Estimates, from a fitted model

For each compound: ML-estimated a-axis length [Å]; ML-estimated thermal conductivity [W/(m K)]; ML-estimated Debye temperature θ_D [kelvins]; ML-estimated Young's modulus [GPa]; ML-estimated formation energy [eV/atom]
MoSe1.2Te0.8 [P63/mmc]: 3.347 17 230 78 -0.59
NaAl0.96Ga0.04Ge [P4/nmm]: 4.202 2.9 280 51 -0.28
PrPHgO [P4/nmm, no. 129]: 4.037 2.0 240 86 -1.78
Ca1.1La0.0306Pr0.0052F1.9 [Fm-3m, no. 225]: 6.60 4.2 460 91 -4.10
CoCd(SCN)4 [I-4]: 11.07 2.0 210 22.3 0.12
BaSn2Ir2 [P4/nmm, no. 129]: 4.648 13 200 98 -0.52
MnFe2Sn0.6Sb0.4 [P63/mmc, no. 194]: 5.492 5.9 320 141 -0.06
BaNi1.8Co0.2N2 [I4/mmm, no. 139]: 4.435 4.7 320 113 -0.43
CuTi1.92Mn0.08S4 [Fd-3m, no. 227]: 10.54 2.2 360 89 -1.25
Nb3.8Ge0.2 [Pm-3n, no. 223]: 5.606 15 290 123 -0.07
Cs4Fe6S5 [P31m, no. 157]: 6.197 1.7 200 37.0 -0.79
DyFe1.65Al1.35 [P63/mmc, no. 194]: 5.550 7.4 340 133 -0.33
YScCd4 [F-43m, no. 216]: 5.842 25 240 90 -0.36
ErInNi2 [Fm-3m, no. 225]: 6.64 31 280 124 -0.46
SrHoGaCuO5 [P4mm, no. 99]: 3.925 3.6 430 174 -2.63
Tm3Al3Co2S12 [Ia-3d, no. 230]: 10.79 1.7 330 91 -1.53